Machine-learning estimates, not calculations

- HfZrO4 (space group Pc), Al on Hf's site next to Be on Zr's site, an ordered alloy: ML-estimated DFT-HSE06 (remark: shallow levels aren't counted) (+/0) level relative to the valence band maximum 0.88 eV
- MgO (magnesium monoxide) (space group Fm-3m), interstitial Li atom complexed with a F-for-O substitution: ML-DFT-HSE06 (remark: shallow levels aren't counted) (2+/0) level relative to the valence band maximum 6.13 eV
- c-elemental silicon, interstitial K atom complexed with Sb on a lattice site: estimated DFT-HSE06 (remark: shallow levels aren't counted) (2+/0) level relative to the valence band maximum 1.03 eV
- m-zirconium(IV) oxide, W-for-Zr substitution complexed with a Si-for-Zr substitution: ML-estimated DFT-HSE06 (remark: shallow levels aren't counted) (3+/2+) level relative to the valence band maximum 0.34 eV
- beta-trisilicon tetranitride, N vacancy complexed with a Li-for-Si substitution: ML-estimated DFT-HSE06 (remark: shallow levels aren't counted) (0/2-) level relative to the valence band maximum 1.83 eV
- wurtzite gallium mononitride (space group P6<sub>3</sub>mc), interstitial N complexed with a Cd-for-Ga substitution: ML-DFT-HSE06 (remark: shallow levels aren't counted) (2+/+) level relative to the valence band maximum 0.79 eV
- cubic Y2O3 (space group Ia-3), As on O's site next to S on O's site: ML-estimated DFT-HSE06 (remark: shallow levels aren't counted) (+/0) level relative to the valence band maximum 2.9 eV
- anatase titanium(IV) oxide, interstitial C atom complexed with a Mg-for-Ti substitution: surrogate DFT-HSE06 (remark: shallow levels aren't counted) (4+/2+) level relative to the valence band maximum 0.78 eV
- zircon-type ZrSiO<sub>4</sub>, Ti-for-Zr substitution complexed with an As-for-Si substitution: ML-DFT-HSE06 (remark: shallow levels aren't counted) (0/2-) level relative to the valence band maximum 4.82 eV
- h-BN (space group P63/mmc), Ga on B's site next to a vacancy of B: estimated DFT-HSE06 (remark: shallow levels aren't counted) (-/2-) level relative to the valence band maximum 3.61 eV
- hafnon (hafnium(IV) silicate), Sc-for-Si substitution complexed with a P-for-O substitution: ML-predicted DFT-HSE06 (remark: shallow levels aren't counted) (4+/2+) level relative to the valence band maximum 2.19 eV
- diamond (carbon), interstitial H atom complexed with Cu on a lattice site: estimated DFT-HSE06 (remark: shallow levels aren't counted) (-/2-) level relative to the valence band maximum 3.84 eV